Estimated by a model fitted to DFT

1. diamond cubic Si, Ga_Si-Mg_Si pair: ML-predicted HSE06 association energy for Ga_Si(-1) + Mg_Si(+1) + h⁺ → Ga_Si–Mg_Si(+1) 1.34 eV
2. rutile SnO2, As on Sn's site next to C on Sn's site: ML-predicted HSE06 neutral binding energy 0.6 eV
3. alpha-Al2O3 [R-3c], tin in place of one aluminum atom next to titanium replacing an aluminum atom: ML-estimated HSE06 charge-conserving binding energy for Sn_Al(-1) + Ti_Al(-1) → Sn_Al–Ti_Al(-2) -0.02 eV
4. Hf0.5Zr0.5O2 in hafnia's polar orthorhombic form, with Hf and Zr in alternate (001) planes, nearest-neighbor pair of a copper interstitial and fluorine replacing an oxygen atom: estimated HSE06 fixed-charge binding energy for F_O(+1) + Cu_i(-1) → F_O–Cu_i(0) 0.5 eV
5. InGaZnO4 [P2/m], Sr occupying one Zn site and substitutional Al on the Zn site on neighbouring sites, an ordered alloy: surrogate HSE06 binding energy (positive if they attract) (Fermi level at the conduction band's bottom) 0.09 eV
6. monoclinic ZrO2 [P21/c], complex of Si on the Zr site and a H atom at an interstitial site: ML-HSE06 binding energy associated with Si_Zr(0) + H_i(+1) → Si_Zr–H_i(+1) 0.7 eV
7. 3C-SiC, Al_Si-Au_C pair: ML-HSE06 complex binding energy for total charge +1 1.64 eV
8. α-quartz SiO2, zinc at a silicon site paired with a Li_i interstitial: surrogate HSE06 binding energy (Fermi level at mid-gap) 2.82 eV
9. monoclinic HfO2, Al atom occupying a Hf site paired with a missing Hf atom: ML-predicted HSE06 binding energy at E_F = mid-gap -0.01 eV
10. zinc-blende CdTe, extra, interstitial Be atom beside Sb replacing a Cd atom: ML-estimated HSE06 binding energy of the +1 complex 0.35 eV
11. β-Ga2O3, Ga_i defect as a nearest neighbour of one Br atom in place of a host O atom: surrogate HSE06 binding energy evaluated at mid-gap -0.96 eV
12. bixbyite Sc2O3, nearest-neighbor pair of substitutional Ta on the Sc sublattice and Ba in place of one Sc atom: ML-predicted HSE06 binding energy (positive if they attract) (Fermi level at mid-gap) 0.71 eV
13. molybdenite (MoS2) [P63/mmc], niobium replacing a molybdenum atom paired with zirconium at a molybdenum site: surrogate HSE06 fixed-charge binding energy for Nb_Mo(-1) + Zr_Mo(-2) → Nb_Mo–Zr_Mo(-3) -0.96 eV
14. cuprite Cu2O, carbon replacing a copper atom paired with a V_Cu vacancy: ML-predicted HSE06 binding energy for C_Cu(+1) + v_Cu(0) → C_Cu–v_Cu(+1) 0.83 eV
15. CuAu-type InGaAs2, nearest-neighbour configuration of La on the Ga sublattice and a single Te atom replacing As, an ordered alloy: ML-HSE06 energy released by the reaction La_Ga(0) + Te_As(+1) → La_Ga–Te_As(+1) 0.03 eV
16. wurtzite AlN, Si on Al's site next to interstitial Na: ML-predicted HSE06 reaction energy gain for Si_Al(-1) + Na_i(+1) → Si_Al–Na_i(0) 1.47 eV
17. zinc-blende GaSb [F-43m], Si on Sb's site next to interstitial N: ML-predicted HSE06 fixed-charge binding energy for Si_Sb(-1) + N_i(+1) → Si_Sb–N_i(0) 0.89 eV
18. diamond, P_C-Cl_i pair: ML-HSE06 pair binding energy at total charge -1 1.58 eV
19. rutile TiO2 [P42/mnm], single Zr atom replacing Ti directly beside a single S atom replacing O: ML-estimated HSE06 binding energy for S_O(+8) + Zr_Ti(0) → S_O–Zr_Ti(+8) -0.04 eV
20. zinc-blende InP, Ag on In's site next to interstitial Cl: surrogate HSE06 binding energy of the neutral pair 1.5 eV
21. cubic In2O3, N on O's site next to Sc on In's site: estimated HSE06 binding energy (positive if they attract) (N_O(+4) + Sc_In(0) → N_O–Sc_In(+4)) 0.15 eV
22. SiGe, ordered as zinc blende (the real alloy is random), In_Si substitution paired with a fluorine interstitial: ML-estimated HSE06 binding energy evaluated at mid-gap 0.07 eV
23. zinc-blende GaAs, Sr substituting for Ga paired with Te replacing an As atom: ML-predicted HSE06 Fermi-level-dependent binding energy at the conduction band's bottom 0.43 eV
24. beta-Si3N4, Mn_i defect next to a vacant Si site: surrogate HSE06 energy gain upon v_Si(-3) + Mn_i(+1) → v_Si–Mn_i(-2) 5.26 eV
25. wurtzite ZnO [P63mc], 1NN complex of substitutional As on the Zn site with B at a site normally held by Zn: ML-HSE06 binding energy at E_F = the valence band's top -0.9 eV
26. bulk hexagonal BN, N_B-Sn_B pair: estimated HSE06 binding energy for all-neutral constituents 1.36 eV
27. orthorhombic Si2N2O, Ag occupying one Si site directly beside Sr at a site normally held by Si: ML-HSE06 binding energy of the 0 complex 1.68 eV
28. diamond-cubic Ge [Fd-3m], Bi on Ge's site next to interstitial vanadium (V, which isn't a vacancy): ML-estimated hybrid DFT (HSE06) pair binding energy ((Bi_Ge-vanadiumᵢ)⁺ formed from Bi_Ge⁺ + vanadiumᵢ⁰, > 0 is attractive) 0.23 eV
29. wurtzite GaN, Ni_i defect and substitutional Hf on the Ga site side by side: estimated HSE06 pair binding energy for a Fermi level at mid-gap -0.13 eV
30. zircon, ZrSiO4, Al at a site normally held by Si in the first coordination shell of the W_Zr substitutional defect: ML-HSE06 energy gain upon Al_Si(-1) + W_Zr(-1) → Al_Si–W_Zr(-2) -0.19 eV
31. rhombohedral LaAlO3 [R-3c], complex of fluorine at an oxygen site and a Sc_Al substitution: ML-HSE06 neutral complex dissociation energy 0.15 eV
32. quartz-type GeO2, C on O's site next to P on O's site: surrogate HSE06 energy gain upon C_O(0) + P_O(0) → C_O–P_O(0) 2.59 eV